Properties predicted by machine learning for real and hypothetical materials (not calculations)

We ran ML-DFT-r2SCAN on FrNaSc2W4O16 in Cc, no. 9 and found that its estimated least direct gap with spin-orbit coupling is 3.86 eV.
We ran ML-DFT-r2SCAN on LaNiCdSi2 in I-4m2, no. 119 and found that its interband ε2 (3 eV) is 14.0.
We ran ML-r2SCAN+U on Sr24LiFe6Ni7O41 in C2/m (at 300 K) and found that its lattice thermal conductivity (c) is 2.68 W/(m K).
We ran ML-r2SCAN+rVV10 with HSE06 band edges on P3121 Te(10-10) on Fm-3m MgO(100), fit 2 and found that its conduction offset (film less substrate) is -4.39 eV.